Surrogate-model predictions

surrogate r2SCAN+rVV10 gives Pm-3m SrTl(110) on Fm-3m TaC(100) an ideal work of separation of 1.3 J/m².
surrogate r2SCAN+rVV10 predicts that Sr3P2O8(0001) on a CaMg2Sb2(0001) substrate has an ideal work of separation of 0.8 J/m².
surrogate r2SCAN+rVV10 gives P-6m2 LiPd(10-10) on C2/c BiO2(111) (remark: this method failed a lab check: work of separation) an ideal work of separation of 3.2 J/m².
surrogate r2SCAN+rVV10 predicts that NiAl(110) on a SrPd2(110) substrate has an ideal work of separation of 2.7 J/m².
surrogate r2SCAN+rVV10 gives LaSn3(110) on an Y4C5(010) substrate an ideal work of separation of 1.9 J/m².
surrogate r2SCAN+rVV10 gives P6/mmm LaZn5(10-10) on Cmcm Zr3AlN(001) an ideal work of separation of 2.7 J/m².
surrogate r2SCAN+rVV10 gives α-W(100) on a Co2B(211) substrate an ideal work of separation of 5.7 J/m².
surrogate r2SCAN+rVV10 gives Hf2Ge(101) on a ZrTe5(010) substrate an ideal work of separation of 1.1 J/m².
surrogate r2SCAN+rVV10 predicts that MnPS3(001) on a CaF2(111) substrate has an ideal work of separation of 0.3 J/m².
surrogate r2SCAN+rVV10 predicts that PdSe2(001) on a KTaO3(110) substrate has an ideal work of separation of 0.4 J/m².
surrogate r2SCAN+rVV10 predicts that VSi-ended V3Si(001) (A15 type) with a Ca(111) overlayer (remark: this method has passed no lab check, and failed one on pairs that react) has an ideal work of separation of 2.4 J/m².
surrogate r2SCAN+rVV10 gives TaS2(0001) on a ThSe(100) substrate an ideal work of separation of 2 J/m².
surrogate r2SCAN+rVV10 gives LaH2(111) on a WC(10-10) substrate an ideal work of separation of 3.2 J/m².
surrogate r2SCAN+rVV10 predicts that HfRu(111) on a Ge(111) substrate (remark: this method failed a lab check: work of separation) has an ideal work of separation of 3.3 J/m².
surrogate r2SCAN+rVV10 gives O-ended PtCoO2(0001) (delafossite type) with an Os(0001) overlayer (remark: this method has passed no lab check, and failed one on pairs that react) an ideal work of separation of 3.3 J/m².
surrogate r2SCAN+rVV10 predicts that AlPO4(0001) on a CaCO3(0001) substrate has an ideal work of separation of 1.6 J/m².
surrogate r2SCAN+rVV10 predicts that Ni3Si(110) on a CaMgC2O6(10-11) substrate (remark: this method failed a lab check: work of separation) has an ideal work of separation of 1 J/m².
surrogate r2SCAN+rVV10 predicts that MoN(11-20) on a Nb2AlC(0001) substrate has an ideal work of separation of 4.5 J/m².
surrogate r2SCAN+rVV10 gives Pa-3 MgSe2(110) on Fm-3m CdF2(110) an ideal work of separation of 1.3 J/m².
surrogate r2SCAN+rVV10 predicts that PtSn2(110) on an AlAs(110) substrate (remark: this method failed a lab check: work of separation) has an ideal work of separation of 0.9 J/m².
surrogate r2SCAN+rVV10 gives BaS(100) on a ZnSb2O6(100) substrate an ideal work of separation of 1 J/m².
surrogate r2SCAN+rVV10 predicts that P-4m2 InGaSb2(001) [zincblende (100)] on Pa-3 ZnSe2(100) has an ideal work of separation of 0.6 J/m².
surrogate r2SCAN+rVV10 gives TaN-ended TaN(10−11) (tungsten carbide structure) with an Ir(001) overlayer (remark: this method has passed no lab check, and failed one on pairs that react) an ideal work of separation of 4.7 J/m².
surrogate r2SCAN+rVV10 predicts that Pnnm Pd2B(110) on Fm-3m Co2MnSi(110) has an ideal work of separation of 3 J/m².